ML-r²SCAN with HSE06 band edges gives silicon (110) contacted by Pd3Sn, with interfacial Ga (remark: this method failed a lab check) a hole barrier of 0.5 eV.
ML-r²SCAN with HSE06 band edges predicts that AlGaN2 (000-1) contacted by trinickel boride (remark: this method failed a lab check) has a hole barrier of 2.4 eV.